Formula; Space group; System; Functional; Result
Al5Ga7Sb2N10; #144; (Al_Ga + Ga_Al) defect complex, charge: 0; ML-DFT (r2SCAN); energy to exchange two nearby atoms -0.41 eV
Ca3MgPt3; #63; -; ML-DFT (r2SCAN); formation energy -0.94 eV/atom